# Values estimated by a neural network for possibly hypothetical materials

a-Nb-Si-O-N (cation ratio Nb:Si = 86:14, N/(N+O) = 0.32)
functional: ML-r²SCAN+rVV10
remark: a learned potential made the glass
ρ: 4.6 g/cm³

Ca2 Cu1 Gd2 O12 Si3 (012) surface [P-1], from the bulk band edges
functional: ML-DFT-HSE06
VBM depth below vacuum: 7.4 eV

Ir1 Mo6 Pd1 [Pm-3]
functional: ML-DFT-r2SCAN
shear modulus: 119 GPa

SrMnP [P4/nmm], (102) surface
functional: an ML model of the study of adsorption in HSE06 (starting from r²SCAN+rVV10's structures)
sulfur adsorption energy calculated with the HSE06 hybrid functional: -2.3 eV

Br5 Cl1 Hf1 In2 [I4mm]
functional: ML-DFT-HSE06
estimated energy band gap: 3.5 eV

SrZr0.75Ti0.25O3/Ba0.5Sr0.5ZrO3 on BiYO3(001)
functional: an ML model of a dielectric-dependent hybrid + SOC
remark: this method failed a lab check
conduction band offset (Ba0.5Sr0.5ZrO3 relative to SrZr0.75Ti0.25O3): 0.7 eV

Bi1 Sc1 Te3 [R3m], N-on-Te substitution
functional: ML-r²SCAN+rVV10 with HSE06 band edges
remark: further charges may be stable
(-/0) CTL above the VBM: 0.0 eV

SiO2/HfO2 (amorphous, oxide dipole layer with Li/Ta = 75/25)
functional: ML-DFT-r2SCAN
remark: a learned potential made the glass; this method failed a lab check; the HfO2 is largely crystalline
gate threshold voltage shift: -0.82 V

Br5 K1 Sr2 [I4/mcm], carriers: holes
functional: ML-HSE06 with spin-orbit coupling where it matters, averaged at 300 K
average hole effective mass (HSE06): 2.1 m0

F7 Na3 Th1 (11-1) surface [Cm]
functional: ML-DFT-r2SCAN
surface energy: 0.4 J/m^2

PdSn4 on top of SiGe (001)
functional: ML-r²SCAN with HSE06 band edges
remark: this method failed a lab check
electron barrier height: 0.8 eV

a-ZrO2/crystalline Ti3VC4 interface
functional: ML-DFT-r2SCAN
remark: a learned potential made the glass
work per unit area to separate the interface without relaxation: 1.6 J/m^2

BaxSr1−xTiO3 (x = 0.5)/LaInxLu1−xO3 (x = 0.25) heterojunction, pseudomorphic on KTa0.5Sb0.5O3(001)
functional: an ML model of a dielectric-dependent hybrid + SOC
remark: this method failed a lab check
conduction band offset (LaIn0.25Lu0.75O3 relative to Ba0.5Sr0.5TiO3): 3.0 eV

a-Ti–N (52 at.% Ti and 48 at.% N)
functional: ML-DFT-r2SCAN
remark: a learned potential made the glass
formation energy per atom (E_form): -1.5 eV atom⁻¹

InAs0.3125P0.6875/InP on InAs0.3125P0.6875(110)
functional: ML-HSE06 + SOC
remark: this method failed a lab check
conduction band offset (InP relative to InAs0.3125P0.6875): 0.1 eV

MgIr2 on Si(110)
functional: ML-DFT-r2SCAN
specific interfacial energy: -0.6 J/m^2

a-HfO2/crystalline Nb3TiN4 interface
functional: ML-DFT-r2SCAN
remark: a learned potential made the glass; this method failed a lab check
effective work function of the metal on the dielectric: 3.7 eV

Ba3V2O8 [R-3m], (01-15) surface
functional: ML-r²SCAN+rVV10
surface energy: 0.8 J/m^2

PbSnxTi1−xO3 (x = 0.75)/PbHfO3 heterojunction, pseudomorphic on PbZrO3(001)
functional: an ML model of a dielectric-dependent hybrid + SOC
remark: this method failed a lab check
conduction band offset (PbHfO3 relative to PbSn0.75Ti0.25O3): 0.4 eV

Pb1 Pu1 Se4 Tl2 [P2/m]
functional: ML-DFT-PBEsol
intrinsic resistivity at 300 K: 119 μΩ·cm

a-SiO2/a-HfO2 (Sn oxide layer)
functional: ML-DFT-r2SCAN
remark: a learned potential made the glass; this method failed a lab check; the HfO2 is largely crystalline
gate threshold voltage shift: -0.02 V

Nb2NiSb2Rh3 [Fm-3m]
functional: ML-DFT-r2SCAN
shear modulus: 30 GPa

Ni2 Rh1 Y5 [I4/mcm]
functional: ML-DFT-r2SCAN
enthalpy of formation: -0.4 eV atom⁻¹

C4 Cr3 Hf1 [C2/m]
functional: ML-DFT-PBEsol
intrinsic resistivity at 300 K: 83 μΩ·cm

Ga2 Pd2 Sb1 (10-12) surface [P6_3/mmc]
functional: ML-DFT-r2SCAN
electron work function: 4.5 eV

S1 V3 (210) surface [Pm-3n]
functional: ML-DFT-r2SCAN
surface energy: 2.2 J/m^2

Fe3Si2 [Pnma], neutral Fe vacancy, Fe-rich
functional: ML-DFT-r2SCAN
E_f: 1.2 eV

Li2 S4 Zn3 [P-42m], native S interstitial, defect formation energy minimized over growth conditions
functional: ML-r²SCAN+rVV10 with HSE06 band edges
remark: further charges may be stable
formation energy ΔE_f with the Fermi level at the center of the bandgap: 1.8 eV

Ir1 O6 Sr4 [R-3c], O vacancy migration, path: the easiest
functional: ML-r²SCAN on a learned potential's paths
migration energy: 1.4 eV

Ga2AsP channel with an a-Tm2O3 dielectric
functional: ML-r²SCAN with hybrid band edges
remark: a learned potential made the glass; this method failed a lab check; 4f levels left out
conduction band offset (Tm2O3 relative to Ga2AsP): 1.4 eV

amorphous La59Zr25Al16 oxide
functional: ML-DFT-r2SCAN
remark: a learned potential made the glass
static dielectric constant: 23

Ca1 Hf1 O4 [I4_1md]
functional: ML-r²SCAN+U
estimated energy band gap: 3.8 eV